Estimated by a model fitted to DFT

ML-HSE06 run on ZrO2 (P42/nmc), Ni interstitial, q = 0, tetragonal finished: migration energy = 1.31 eV
ML-estimated r2SCAN run on AlAs (F-43m), I hopping via vacancies, zinc-blende, on As's site, paired with a vacancy of As, charge +3 finished: activation energy for migration = 2.69 eV
ML-predicted r2SCAN run on rhombohedral LiTaO3, Al interstitial in the +1 charge state finished: rate-limiting migration barrier = 1.31 eV
estimated HSE06 run on monoclinic HfO2, diffusing B interstitials in the -1 charge state finished: long-range migration barrier = 2.01 eV
estimated r2SCAN run on Ga2O3 (C2/m), Si(i) in the +2 charge state, β-phase finished: migration barrier = 1.03 eV
ML-estimated r2SCAN run on SiGe, interstitial Re [-1], ordered zinc-blende finished: activation energy for migration = 1.39 eV
surrogate r2SCAN run on InP (F-43m), vacancy-mediated Mo diffusion, zinc-blende, on In's site, paired with a vacancy of In, charge 0 finished: long-range migration barrier = 2.07 eV
ML-r2SCAN run on Al2O3, interstitial P atoms in charge state +3, corundum finished: migration barrier = 2.77 eV